At the ML-r2SCAN meta-GGA level, ordered In0.875Ga0.125FePt2 in #123 shows a plasma frequency ω_p of 4.13 eV.